crystal, symmetry, case, theory, remark, result
"Fe5Si3/silicon(001) Schottky junction, with segregated P", -, -, ML-r2SCAN, -, areal energy density of the interface 1.66 J m-2
bilayer VSe(SeH)2, -, -, ML-r2SCAN+rVV10, this method failed a lab check, work of separation 0.351 J m-2
dysprosium chromium sulfide (Dy3CrS6), "Pnnm, orthorhombic", -, ML-r2SCAN, -, high-frequency dielectric constant 8.3
LiAg2AsTeS3, "Pmn2_1, orthorhombic", -, ML-r2SCAN, -, modulus of rigidity (G) 11.2 GPa
MgCdAl4As4Te2, Pmc21, -, ML-r2SCAN, -, estimated band gap 1.85 eV
NiWO3F2, Cmcm, F vacancy, ML-DD-RSH-CAM, further charges may be stable, E(+1/0) - E_VBM 5.13 eV
"melt-quenched amorphous Pb–Sc–O (24.2 at.% Pb, 20.6 at.% Sc and 55.2 at.% O)", -, -, ML-r2SCAN, a learned potential made the glass, total dielectric constant (electronic + ionic) 20.7
zirconia(001) (P4_2/nmc) covered by iron(100) (Im-3m), -, -, ML-r2SCAN+rVV10, this method failed a lab check, work of separation 1.74 J m-2
La4TiO4Se4, C2/m, -, ML-HSE06, -, high-frequency dielectric constant 6.54
bismuth monoselenide, "R3m, rhombohedral", "selenium-site fluorine, at the defect's most favorable μ limit", ML-r2SCAN+rVV10 with HSE06 band edges, further charges may be stable, ΔH_f (E_F = E_VBM + E_g/2) 0.78 eV
Ga4Sb3P, "P-43m, cubic", "neutral gallium vacancy defect, μ_Ga at the Ga-rich limit", ML-r2SCAN+rVV10, -, formation enthalpy 2.34 eV
OsSn, P63/mmc, (21-30) surface, ML-r2SCAN, -, electron work function 4.57 eV